Approximate values from a learned model for possibly hypothetical materials

Within ML-r2SCAN, a-SiO₂/(Na,V)Ox/a-HfO₂ (Na:V = 50:50 in the interlayer) (remark: a learned potential made the glass; this method failed a lab check; the HfO2 is largely crystalline) is found to have a shift in threshold voltage of -1.096 V. a-SiO₂/(Be,V)Ox/a-HfO₂ (Be:V = 75:25 in the interlayer) was studied in ML-r2SCAN (remark: a learned potential made the glass; this method failed a lab check; the HfO2 is largely crystalline), where its shift in threshold voltage equals 0.089 V. Within ML-r2SCAN, amorphous SiO2/HfO2 with an oxide layer of 75% V and 25% Sc (remark: a learned potential made the glass; this method failed a lab check; the HfO2 is largely crystalline) is found to have a shift in threshold voltage of -0.181 V. a-SiO₂/(Be,P)Ox/a-HfO₂ (Be:P = 75:25 in the interlayer) was studied in ML-r2SCAN (remark: a learned potential made the glass; this method failed a lab check; the HfO2 is largely crystalline), where its shift in threshold voltage equals 0.016 V.